## Sc5Si3/silicon(111) interface, with segregated Ga
ML-r2SCAN with HSE06 band edges results
remark: this method failed a lab check
electron barrier: 0.28 eV

## MgCd10Si3GeO19 [Imma, No. 74]
ML-r2SCAN+U results
hole mass: 2.40 m_e

## Zn2Si [Pnma]
ML-r2SCAN results
predicted band gap: 0.00 eV

## Nd10S19 [P42/n, No. 86], Cl incorporated on the S sublattice
ML-HSE06 results
remark: further charges may be stable; 4f levels left out
transition level above valence band (+1/0): 1.19 eV

## Ca8Y7Bi8ZrSe32 [C2/m, No. 12]
ML-r2SCAN+rVV10 results
remark: without LO-TO splitting
highest zone-center phonon: 240 cm-1

## Ti2Fe4GaAs [P4/mmm, No. 123]
ML-r2SCAN+rVV10 results
bulk modulus: 229 GPa

## Ga2SiTe [P-4m2, No. 115], Te vacancy migration, ion charge: -2, path: the easiest
ML-r2SCAN on a learned potential's paths results
migration barrier: 1.82 eV

## C4H20N4O6P2Zn [P21/c, No. 14]
ML-r2SCAN+rVV10 results
remark: without LO-TO splitting
highest zone-center phonon: 3458 cm-1

## ordered ZnTe0.75Se0.25 [P-43m, No. 215], Zn hopping between interstitial positions, ion charge: 2, path: the easiest
ML-r2SCAN+rVV10 on a learned potential's paths results
migration barrier: 0.48 eV

## 1L-GeS on a HfSiS electrode
ML-r2SCAN+rVV10 results
unrelaxed work of separation: 0.32 J/m²

## In15P5S12O8 [P21, No. 4], N incorporated on the S sublattice
ML-r2SCAN with HSE06 band edges results
remark: further charges may be stable
transition level above valence band (0/-1): 0.38 eV

## 1L-WSSe (S side down) on a silver(111) electrode
ML-r2SCAN+rVV10 results
unrelaxed work of separation: 0.65 J/m²